Surrogate-model predictions

We ran surrogate HSE06 on C on O's site next to interstitial Cr in monoclinic HfO2 (remark: shallow levels aren't counted) and found that its +6/+4 transition level relative to the CBM (downward) is 3.64 eV. When the first-neighbour pair formed by Se occupying one N site and the H_i defect in β-Si3N4 is calculated with ML-HSE06, the binding energy for Se_N(+1) + H_i(-1) → Se_N–H_i(0) is 1.31 eV. We ran ML-HSE06 on Mg on Mo's site next to Re on Mo's site in 2H-MoS2 (remark: shallow levels aren't counted) and found that its charge transition level (0/-1) below the conduction band minimum is 1.26 eV. When Hf on Zr's site next to interstitial Be in monoclinic ZrO2 is calculated with ML-predicted HSE06, the binding energy of the pair in charge state 0 is 0.05 eV. We ran ML-HSE06 on the Ag_Ga-Mg_Ga complex in wurtzite GaN in P63mc (remark: shallow levels aren't counted) and found that its thermodynamic 0/-1 level above the valence band is 0.58 eV. We ran estimated HSE06 on a complex of lutetium in place of one gallium atom and a Mg_Ga substitution in monoclinic Ga2O3 (remark: shallow levels aren't counted) and found that its E(+1/0) − E_VBM is 0.51 eV. When interstitial N beside interstitial Cu in α-Al2O3 is calculated with ML-HSE06 (remark: shallow levels aren't counted), the +1/0 level, VBM-referenced is 3.6 eV. We ran ML-estimated HSE06 on Ru on the Si site beside H substituting for Si in 3C-SiC in F-43m and found that its binding energy in the neutral charge state is 2.53 eV. When the S_N substitutional defect directly beside the F_N substitutional defect in orthorhombic Si2N2O is calculated with ML-estimated HSE06 (remark: shallow levels aren't counted), the energy of the +1/-1 transition above the valence band top is 4.4 eV. When a single Zr atom replacing Al in the first coordination shell of an interstitial O atom in wurtzite AlN is calculated with ML-predicted HSE06, the charge-conserving binding energy for Zr_Al(+1) + O_i(0) → Zr_Al–O_i(+1) is 0.61 eV. When the Ca_La-Zr_La complex in rhombohedral LaAlO3 is calculated with ML-HSE06, the binding energy for Ca_La(+1) + Zr_La(+1) → Ca_La–Zr_La(+2) is 0.16 eV. We ran surrogate HSE06 on a complex of a single Si vacancy and the N-on-O substitution at nearest-neighbour separation in α-quartz SiO2 in P3221 (remark: shallow levels aren't counted) and found that its ε(-3/-5) referenced to the valence band edge is 7.15 eV.